All values below are estimates from a machine-learned model of what the named method would give, not calculations or measurements. Some random noise has been added.

For the nearest-neighbour configuration of one Pt atom in an interstitial position and Zr at a site normally held by Ge in SiGe, ordered as zinc blende (the real alloy is random), the association energy (energy released on pairing, with all species neutral) at the estimated HSE06 level of theory is about 2.9 eV.
Estimated HSE06 puts the pair binding energy (neutral charge states, negative if unbound) for an empty Zn lattice site as a nearest neighbour of one Au atom in place of a host Zn atom in ZnS at 0.28 eV.
Checked the estimated r2SCAN relaxed work of separation (impurity left on the energetically preferred surface) for the Ru(0001)/X2 oxyorthosilicate-type Y2SiO5(-111) interface with 10.6 atoms/nm² of O (remark: not checked against measurements) and got 0.5 J/m².
When one Mn atom in an interstitial position placed at the ErS (relaxed from COD 1527342)-on-Si(111) interface (remark: an idealized interface) is treated with estimated r2SCAN, the solute segregation energy (energy with the dopant at its preferred interface site less that with it in the semiconductor) is -0.8 eV.
Within the estimated HSE06 approximation, the pair binding energy (neutral charge states, negative if unbound) for the Sc_Si substitutional defect in the first coordination shell of one N atom in an interstitial position in SiGe, ordered as zinc blende (the real alloy is random) takes the value 1.54 eV.
The relaxed separation work obtained with estimated r2SCAN for a film of Ag(111) on LaOBr(001) (matlockite structure) with 9.3e14 B atoms per square centimetre at the interface (remark: not checked against measurements) is 0.2 J/m².
Next is Ca on the Zn sublattice directly beside Sb at a site normally held by S in zinc-blende ZnS, where estimated HSE06 puts the neutral-state binding energy at about -0.28 eV.
The film-substrate work of separation (including relaxation, with the impurity remaining on the surface where it is more stable) that estimated r2SCAN assigns to the interface between Pt(001) and SrMoO4(112) (scheelite structure) containing N at 9.3 atoms per nm² (remark: not checked against measurements) is 0.08 J/m².
The predicted interface segregation energy (lowest-energy interface site minus semiconductor bulk site) for substitutional Se on the Si site at the interface of Si(111) with an overlayer of Pd2Ge (remark: an idealized interface), using estimated r2SCAN, is -1.55 eV.
For the Ru interstitial in the interfacial region of Mn5Ge3/SiGe(110) (remark: an idealized interface), we find the estimated r2SCAN energy of segregation (dopant at the optimal interface site minus dopant in the semiconductor) to be about -2.7 eV.
The predicted interfacial work of separation for the Ru(0001)-on-Sr-ended SrSnO3(010) (orthorhombic perovskite structure) interface carrying a sheet density of 1.2e15 S atoms per cm² (remark: not checked against measurements), using estimated r2SCAN, is about 0.3 J/m2.
Our estimated HSE06 estimate of the binding energy (cost of moving the two defects far apart, all species neutral) for the H interstitial next to the Li-on-Be substitution in BeO (P63mc) is about 6.3 eV.
The predicted binding energy (energy released when two neutral defects form a neutral pair) for a vacancy left by a missing Sn atom immediately neighbouring substitutional W on the Sn site in SnO2, using estimated HSE06, is 2.9 eV.
Q: What is the estimated r2SCAN+rVV10 relaxed adhesion energy (work per area to split the interface, minimized over which surface keeps the impurity) for In(101) deposited over F at a dose of 6.1e14 cm^-2 on ZrO2(111) (baddeleyite structure) (remark: this method failed a lab check: a work of adhesion's change between two substrates)? A: about 1.6 J/m2.
Note on a single Cd vacancy in zinc-blende CdTe after capturing a single O interstitial: complex binding energy (sum of the two neutral formation energies minus that of the neutral pair) with estimated HSE06 is about 0.46 eV.
